Surrogate-model predictions

Q: What does ML-predicted r2SCAN+rVV10 give for P63/mmc Pm(0001) grown on P63/mcm Zr5Si3(10-11)?
A: The work of separation is 2.32 J/m².